Within an ML model of the study of a defect (r²SCAN, against HSE06's band edges), a barium interstitial defect (Baᵢ) in zinc silicate (Zn₂SiO₄) [I4̄2d, No. 122] (remark: further charges may be stable) is found to have an energy of formation of the defect with the Fermi energy at the gap centre, in the growth limit that favours it of 4.2 eV.
Substitutional gold on the lithium site (AuLi) in rubidium lithium molybdate (RbLiMoO₄) [Cc, No. 9] (at the chemical potential limit most favorable to the defect) was studied in ML-r²SCAN with HSE06 band edges (remark: further charges may be stable), where its formation energy ΔE_f with the Fermi level at the center of the bandgap equals 1.3 eV.
An arsenic interstitial defect (Asᵢ) in RuSi₃ [P1̄, No. 2] (at the chemical potential limit most favorable to the defect) was studied in ML-r²SCAN with HSE06 band edges (remark: further charges may be stable), where its formation energy ΔE_f with the Fermi level at the center of the bandgap equals 4.1 eV.
Zr on Cu's site in Zr3Cu3Bi4 [I-43d] (in the growth that favours it most) was studied in ML-r²SCAN with HSE06 band edges (remark: further charges may be stable), where its formation energy ΔE_f with the Fermi level at the center of the bandgap equals 3.6 eV.
Within ML-r²SCAN with HSE06 band edges, substitutional phosphorus on the silicon site (PSi) in triclinic CaSi₂O₅ (at the chemical potential limit most favorable to the defect) (remark: further charges may be stable) is found to have a formation energy ΔE_f with the Fermi level at the center of the bandgap of 1.0 eV.
A vacancy on the oxygen sublattice (VO) in CrZr₁₅O₆N₁₈ [R3, No. 146] (at the chemical potential limit most favorable to the defect) was studied in ML-r²SCAN with HSE06 band edges (remark: further charges may be stable), where its formation energy ΔE_f with the Fermi level at the center of the bandgap equals 1.1 eV.
Within ML-r²SCAN with HSE06 band edges, substitutional fluorine on the oxygen site (FO) in Ba₂HfO₄ [Pnma, No. 62] (at the chemical potential limit most favorable to the defect) (remark: further charges may be stable) is found to have a formation energy ΔE_f with the Fermi level at the center of the bandgap of -0.7 eV.
Within ML-r²SCAN with HSE06 band edges, a hydrogen interstitial defect (Hᵢ) in Na₃Al₃Fe₆B₄S₁₈ [I4̄2m, No. 121] (at the chemical potential limit most favorable to the defect) (remark: further charges may be stable) is found to have a formation energy ΔE_f with the Fermi level at the center of the bandgap of 1.4 eV.
Within an ML model of the study of a defect (r²SCAN+rVV10, against HSE06's band edges), interstitial B in SrInAs [P3m1] (remark: further charges may be stable) is found to have an energy of formation of the defect with the Fermi energy at the gap centre, in the growth limit that favours it of 3.4 eV.
Interstitial H in Au3NbTe4 [Fd-3m] was studied in an ML model of the study of a defect (r²SCAN+rVV10, against HSE06's band edges) (remark: further charges may be stable), where its energy of formation of the defect with the Fermi energy at the gap centre, in the growth limit that favours it equals 1.4 eV.
Substitutional fluorine on the selenium site (FSe) in YSc₃Se₆ [P2₁/m, No. 11] (at the chemical potential limit most favorable to the defect) was studied in ML-r²SCAN with HSE06 band edges (remark: further charges may be stable), where its formation energy ΔE_f with the Fermi level at the center of the bandgap equals 0.1 eV.
A nickel interstitial defect (Niᵢ) in tristrontium tungstate (Sr₃WO₆) [R3̄c, No. 167] (at the chemical potential limit most favorable to the defect) was studied in ML-r²SCAN with HSE06 band edges (remark: further charges may be stable), where its formation energy ΔE_f with the Fermi level at the center of the bandgap equals 1.1 eV.
Within ML-r²SCAN+rVV10 with HSE06 band edges, substitutional dysprosium on the zinc site (DyZn) in Zn₄TeSe₃ [R3m, No. 160] (at the chemical potential limit most favorable to the defect) (remark: further charges may be stable) is found to have a formation energy ΔE_f with the Fermi level at the center of the bandgap of 1.4 eV.
Within ML-r²SCAN with HSE06 band edges, a copper interstitial defect (Cuᵢ) in scandium carbodiimide (Sc₂(CN₂)₃) [R3̄c, No. 167] (at the chemical potential limit most favorable to the defect) (remark: further charges may be stable) is found to have a formation energy ΔE_f with the Fermi level at the center of the bandgap of 1.3 eV.
Substitutional tin on the indium site (SnIn) in InAlSb₂ [R3m, No. 160] (at the chemical potential limit most favorable to the defect) was studied in ML-r²SCAN+rVV10 with HSE06 band edges (remark: further charges may be stable), where its formation energy ΔE_f with the Fermi level at the center of the bandgap equals 0.3 eV.
Within ML-r²SCAN with HSE06 band edges, substitutional indium on the aluminum site (InAl) in rocksalt aluminum nitride (at the chemical potential limit most favorable to the defect) (remark: further charges may be stable) is found to have a formation energy ΔE_f with the Fermi level at the center of the bandgap of 3.3 eV.
Within ML-r²SCAN with HSE06 band edges, a hydrogen interstitial defect (Hᵢ) in chalcopyrite magnesium germanium arsenide (at the chemical potential limit most favorable to the defect) (remark: further charges may be stable) is found to have a formation energy ΔE_f with the Fermi level at the center of the bandgap of 1.7 eV.
Cu on Cd's site in Cu2CdGeS4 [I-42m] (in the growth that favours it most) was studied in ML-r²SCAN with HSE06 band edges (remark: further charges may be stable), where its formation energy ΔE_f with the Fermi level at the center of the bandgap equals 0.1 eV.
Cu on Be's site in Be2SnGeAs4 [I-4] (in the growth that favours it most) was studied in ML-r²SCAN with HSE06 band edges (remark: further charges may be stable), where its formation energy ΔE_f with the Fermi level at the center of the bandgap equals 0.3 eV.
Substitutional gold on the scandium site (AuSc) in Ba₃ScBi₃ [Cmce, No. 64] was studied in an ML model of the study of a defect (r²SCAN+rVV10, against HSE06's band edges) (remark: further charges may be stable), where its energy of formation of the defect with the Fermi energy at the gap centre, in the growth limit that favours it equals 1.2 eV.
Substitutional carbon on the arsenic site (CAs) in arsenic trisulfide (As₂S₃) [P1̄, No. 2] (at the chemical potential limit most favorable to the defect) was studied in ML-r²SCAN+rVV10 with HSE06 band edges (remark: further charges may be stable), where its formation energy ΔE_f with the Fermi level at the center of the bandgap equals 2.1 eV.
Within ML-r²SCAN+rVV10 with HSE06 band edges, substitutional barium on the tellurium site (BaTe) in gallium telluride (GaTe) [P6₃/mmc, No. 194] (at the chemical potential limit most favorable to the defect) (remark: further charges may be stable) is found to have a formation energy ΔE_f with the Fermi level at the center of the bandgap of 2.8 eV.
Within an ML model of the study of a defect (r²SCAN, against HSE06's band edges), interstitial H in Ag3AsS4 [Pmn21] (remark: further charges may be stable) is found to have an energy of formation of the defect with the Fermi energy at the gap centre, in the growth limit that favours it of 1.1 eV.
Ba on Ag's site in Ag2BeSnS4 [I-4] (in the growth that favours it most) was studied in ML-r²SCAN with HSE06 band edges (remark: further charges may be stable), where its formation energy ΔE_f with the Fermi level at the center of the bandgap equals 1.5 eV.
Within ML-r²SCAN with HSE06 band edges, a native oxygen interstitial (Oᵢ) in PdTiTeO₆ [P3̄1c, No. 163] (at the chemical potential limit most favorable to the defect) (remark: further charges may be stable) is found to have a formation energy ΔE_f with the Fermi level at the center of the bandgap of 2.9 eV.
Within ML-r²SCAN with HSE06 band edges, substitutional chlorine on the oxygen site (ClO) in SrCoRhO₄ [Pnma, No. 62] (at the chemical potential limit most favorable to the defect) (remark: further charges may be stable) is found to have a formation energy ΔE_f with the Fermi level at the center of the bandgap of 2.8 eV.
Interstitial Sr in SrB2S4 [Pnma] (in the growth that favours it most) was studied in ML-r²SCAN with HSE06 band edges (remark: further charges may be stable), where its formation energy ΔE_f with the Fermi level at the center of the bandgap equals 4.3 eV.
Substitutional tungsten on the gallium site (WGa) in AgHg₂GaS₄ [I4̄2m, No. 121] (at the chemical potential limit most favorable to the defect) was studied in ML-r²SCAN with HSE06 band edges (remark: further charges may be stable), where its formation energy ΔE_f with the Fermi level at the center of the bandgap equals 0.7 eV.
Within ML-r²SCAN+rVV10 with HSE06 band edges, a hydrogen interstitial defect (Hᵢ) in In₃AlSb₄ [I4̄2m, No. 121] (at the chemical potential limit most favorable to the defect) (remark: further charges may be stable) is found to have a formation energy ΔE_f with the Fermi level at the center of the bandgap of 1.9 eV.
Substitutional titanium on the niobium site (TiNb) in niobium pentoxide (Nb₂O₅) [C2/c, No. 15] (at the chemical potential limit most favorable to the defect) was studied in ML-r²SCAN with HSE06 band edges (remark: further charges may be stable), where its formation energy ΔE_f with the Fermi level at the center of the bandgap equals 0.3 eV.
A native silicon interstitial (Siᵢ) in titanium orthosilicate (TiSiO₄) [Pnma, No. 62] (at the chemical potential limit most favorable to the defect) was studied in ML-r²SCAN with HSE06 band edges (remark: further charges may be stable), where its formation energy ΔE_f with the Fermi level at the center of the bandgap equals -1.0 eV.
Within ML-r²SCAN with HSE06 band edges, substitutional magnesium on the gallium site (MgGa) in Ca₆GaN₅ [P6₃/mcm, No. 193] (at the chemical potential limit most favorable to the defect) (remark: further charges may be stable) is found to have a formation energy ΔE_f with the Fermi level at the center of the bandgap of 1.7 eV.